{"compound": "LaPtO(PO4)", "space_group": "P2_1/c", "system": "(10-4) face, from the bulk band edges", "method": "ML-HSE", "VBM depth below vacuum [eV]": 6.58}
{"compound": "ZnCoFe4O8", "space_group": "F-43m", "system": "(110) face, from the bulk band edges", "method": "ML-r²SCAN", "VBM depth below vacuum [eV]": 5.75}
{"compound": "Rb2MoO5", "space_group": "C2/m", "system": "(11-1) face, from the bulk band edges", "method": "ML-r²SCAN", "VBM depth below vacuum [eV]": 5.31}
{"compound": "MnFe7(PO4)8", "space_group": "Pm", "system": "(201) face, from the bulk band edges", "method": "ML-r2SCAN+U", "VBM depth below vacuum [eV]": 8.00}
{"compound": "Bi2O3", "space_group": "Pccn", "system": "(110) face, from the bulk band edges", "method": "ML-HSE", "VBM depth below vacuum [eV]": 5.71}
{"compound": "RbZnPO4", "space_group": "Pnma", "system": "(001) face, from the bulk band edges", "method": "ML-r²SCAN", "VBM depth below vacuum [eV]": 6.08}
{"compound": "Te2S", "space_group": "Pm", "system": "(10-1) surface, from the bulk band edges", "method": "ML-r²SCAN", "VBM depth below vacuum [eV]": 5.11}
{"compound": "KSF", "space_group": "Fddd", "system": "(131) face, from the bulk band edges", "method": "ML-r²SCAN", "VBM depth below vacuum [eV]": 4.73}
{"compound": "Cu2MnGeSe2S2", "space_group": "C2", "system": "(001) face, from the bulk band edges", "method": "ML-r²SCAN", "VBM depth below vacuum [eV]": 5.19}
{"compound": "BaGeSiS4", "space_group": "P2_1/m", "system": "(101) face, from the bulk band edges", "method": "ML-HSE", "VBM depth below vacuum [eV]": 5.96}
{"compound": "Lu4Ti3O12", "space_group": "P-1", "system": "(011) surface, from the bulk band edges", "method": "ML-r²SCAN", "VBM depth below vacuum [eV]": 6.64}
{"compound": "YVRh2Sb2", "space_group": "Pmn2_1", "system": "(110) face, from the bulk band edges", "method": "ML-r²SCAN", "VBM depth below vacuum [eV]": 4.07}
{"compound": "BaAg2SiSe4", "space_group": "I222", "system": "(100) face, from the bulk band edges", "method": "ML-r2SCAN+rVV10", "VBM depth below vacuum [eV]": 4.54}
{"compound": "YPbO3", "space_group": "Pbcm", "system": "(010) face, from the bulk band edges", "method": "ML-r²SCAN", "VBM depth below vacuum [eV]": 5.22}
{"compound": "Ca2Cu2S3", "space_group": "C2/m", "system": "(20-1) face, from the bulk band edges", "method": "ML-HSE", "VBM depth below vacuum [eV]": 4.98}
{"compound": "CaGeO3", "space_group": "C2/c", "system": "(10-1) surface, from the bulk band edges", "method": "ML-r²SCAN", "VBM depth below vacuum [eV]": 7.66}
{"compound": "C8H24Cl2N2O", "space_group": "C2/c", "system": "(001) face, from the bulk band edges", "method": "ML-r2SCAN+rVV10", "VBM depth below vacuum [eV]": 6.23}
{"compound": "TlAlTe2", "space_group": "I4/mcm", "system": "(101) face, from the bulk band edges", "method": "ML-HSE", "VBM depth below vacuum [eV]": 5.11}
{"compound": "BaMg2N2", "space_group": "I4_1/acd", "system": "(101) face, from the bulk band edges", "method": "ML-r²SCAN", "VBM depth below vacuum [eV]": 2.22}
{"compound": "Cu(BrO3)2", "space_group": "P21/m", "system": "(100) surface, from the bulk band edges", "method": "ML-r2SCAN+rVV10", "VBM depth below vacuum [eV]": 7.36}
{"compound": "Cd2GeSiN4", "space_group": "P2_1", "system": "(10-1) face, from the bulk band edges", "method": "ML-r²SCAN", "VBM depth below vacuum [eV]": 5.51}
{"compound": "Zn2SiS2", "space_group": "P3m1", "system": "(0001) face, from the bulk band edges", "method": "ML-r2SCAN+rVV10", "VBM depth below vacuum [eV]": 5.19}
{"compound": "CaCo2O4", "space_group": "Pna2_1", "system": "(110) face, from the bulk band edges", "method": "ML-HSE", "VBM depth below vacuum [eV]": 6.17}
{"compound": "Tm3ScS6", "space_group": "Pnnm", "system": "(010) face, from the bulk band edges", "method": "ML-HSE", "remark": "4f levels left out", "VBM depth below vacuum [eV]": 6.21}